ML-r2SCAN+U gives the (331) facet of magnesium chromite (MgCr₂O₄) (Fd3̄m) a surface energy of 2.1 J/m².

ML-r2SCAN meta-GGA predicts that an Y₅NpBAs₄(012) slab (Pm) has a surface energy of 1.0 J/m².

ML-r2SCAN+rVV10 predicts that a NiZrTeSe(201̄) slab (Cc) has a surface energy of 0.6 J/m².

ML-r2SCAN+rVV10 gives the (-121) surface of Rb3NaSb2As6S16 (P-1) a surface energy of 0.3 J/m².

ML-r2SCAN meta-GGA gives the (100) surface of Ba2Ge3O8 (P21/c) a surface energy of 0.6 J/m².

ML-r2SCAN+rVV10 predicts that an Au₆I₅Br(011̄1) slab (P3m1) has a surface energy of 0.2 J/m².

ML-r2SCAN+rVV10 predicts that a CdHgTeCl(012) slab (Pmma) has a surface energy of 0.3 J/m².

ML-r2SCAN+U+rVV10 gives the (10-1) surface of Lu5ZrMoS6F6 (C2) a surface energy of 0.8 J/m².

ML-r2SCAN meta-GGA gives a Na₃Cd₂Cl₇(150) slab (Cmc2₁) a surface energy of 0.3 J/m².

ML-r2SCAN+rVV10 predicts that a SnTiP(112̄0) slab (P6̄2m) has a surface energy of 1.1 J/m².

ML-r2SCAN meta-GGA gives the (110) surface of Cu24Ni7Bi (Fm-3m) a surface energy of 1.7 J/m².

ML-r2SCAN+rVV10 gives a LaRuGeO(001) slab (P4/nmm) a surface energy of 1.2 J/m².

ML-r2SCAN meta-GGA gives a HfPtGa₅(104) slab (P4/mmm) a surface energy of 0.8 J/m².

ML-r2SCAN meta-GGA gives a Mg₂RuIrO₆(101̄4) slab (R3̄) a surface energy of 1.5 J/m².

ML-r2SCAN meta-GGA gives a Ba₃SrO₃(111) slab (Cmmm) a surface energy of 0.3 J/m².

ML-r2SCAN meta-GGA predicts that a Li₈TiS₆(112̄0) slab (P6₃cm) has a surface energy of 0.4 J/m².